Surrogate-model predictions

Cd(0001) [P6$_{3}$/mmc] on TiTc(110) [Pm-3m]
functional: surrogate r2SCAN+rVV10
interfacial work of separation: 2.37 J/m^2

Th(100) [Fm-3m] on Si$_{2}$N$_{2}$O(010) [Cmc2$_{1}$]
functional: surrogate r2SCAN+rVV10
remark: this method failed a lab check: work of separation
interfacial work of separation: 2.5 J/m^2